Formula, Symmetry, Functional, Surface energy [J m⁻²]
(210)-oriented LaMg2Zn4 surface, #136, ML-DFT (r2SCAN), 1.07